Q: What does ML-HSE06 give for trigonal SrVCrO6 (P-31c)?
A: The estimated band gap is 1.86 eV.

Task: estimate the ML-r²SCAN with hybrid band edges result for amorphous La0.6Zr0.4O1.7 on GaN (remark: a learned potential made the glass; this method failed a lab check).
Answer: electron barrier from GaN into La0.6Zr0.4O1.7 1.72 eV

Q: What does ML-HSE06 give for triclinic HgWO3F2 (P-1)?
A: The ε(0) is 12.3.

Q: What does ML-r2SCAN give for Zr2Co12B7 (P-6)?
A: The Drude plasma frequency is 1.75 eV.

Q: What does ML-r2SCAN give for a monoclinic Na3YI2F4(011) slab (P21/c)?
A: The ionization potential (IP) is 5.63 eV.

Q: What does ML-HSE06 give for a triclinic CaSn2PNO8(10-1) slab (P-1) (from the bulk band edges)?
A: The ionization potential (IP) is 6.84 eV.

Task: estimate the ML-r2SCAN result for a LaSi/amorphous ZrO2 gate stack (remark: a learned potential made the glass).
Answer: W_sep (unrelaxed) 3.13 J m-2

Task: estimate the ML-HSE06 result for Na2S5 (Pnma).
Answer: estimated band gap 2.78 eV

Q: What does ML-r2SCAN give for orthorhombic CaZn2O3 (Cmc21)?
A: The estimated band gap is 2.25 eV.

Task: estimate the ML-r2SCAN result for the (110) surface of Cd2Ge3O8 (P4332).
Answer: ionization potential (IP) 7.00 eV

Q: What does ML-r²SCAN with HSE06 band edges give for TiSb2 on Ga2AsP(001) (remark: this method failed a lab check)?
A: The E_c − E_F at the interface is 1.05 eV.

Task: estimate the ML-r2SCAN result for tetragonal Ba5Na9Ta12Ir2O42 (P4mm).
Answer: elastic shear modulus 106 GPa